1. Y3NbO7 (space group I213), Ti on Nb's site, in the growth that favours it most: ML-r2SCAN with HSE06 band edges (remark: further charges may be stable) formation energy with Fermi level in mid gap -0.6 eV
2. melt-quenched amorphous Si–Al–Zr–O–N (24.8 at.% Si, 9.1 at.% Al, 5.5 at.% Zr, 33.3 at.% O and 27.3 at.% N): ML-r2SCAN+rVV10 (remark: a learned potential made the glass) density 3.3 g/cm³
3. Li2Hg7P8I6 (space group C2/m): ML-r2SCAN+rVV10 estimated band gap 1.2 eV
4. IrSbS (space group Pbca), sulfur vacancy (V_S) diffusion, ion charge: -2, path: the easiest: ML-r2SCAN+rVV10 on a learned potential's paths migration barrier 3.0 eV
5. AgHg2BTe4 (space group I-42m), (001) surface: ML-r2SCAN+rVV10 ionization potential 5.0 eV
6. CsNaY3Sc3HgTe11 (space group I-4m2): ML-r2SCAN+rVV10 estimated band gap 0.5 eV
7. melt-quenched amorphous GeAsTeSe (atomic ratio Ge:As:Te:Se = 7:33:51:9): ML-HSE06 (remark: a learned potential made the glass) estimated gap without tail states 1.4 eV
8. ZnGaSbTe (space group I2_12_12_1): ML-HSE06 estimated band gap 1.3 eV
9. Sc6CO (space group P-31c): ML-r²SCAN resistivity at 300 K 164 μΩ cm
10. neodymium zirconium oxide (Nd2Zr2O7) (space group Cmc2_1), (310) slab, from the bulk band edges: ML-r²SCAN (remark: 4f levels left out) ionization potential 6.0 eV
11. Ca/6H-SiC(000-1) contact: ML-r2SCAN with HSE06 band edges (remark: this method failed a lab check) electron barrier 2.4 eV
12. monolayer SnO/Cu(100): ML-r2SCAN+rVV10 with HSE06 band edges (remark: this method failed a lab check) electron barrier 1.6 eV